1. SmLaBi2 [P4/nmm]: ML-r2SCAN+rVV10 (remark: 4f levels left out) estimated energy gap 0.0 eV